## (001)-oriented KCsMoO2F4 surface [P4/nmm], from the bulk band edges
ML-r²SCAN results
ionization potential (IP): 6.9 eV

## amorphous Sc0.4Al0.34Si0.26O1.17N0.31
ML-r²SCAN results
remark: a learned potential made the glass
formation energy per atom: -2.9 eV/atom

## Th2Mg2Si2B12Rh [Fdd2]
ML-r²SCAN results
shear modulus of elasticity: 125 GPa

## La6MoO12 [P21], neutral point defect V_O, μ_O at the O-rich limit
ML-r²SCAN results
formation energy E_f: 4.2 eV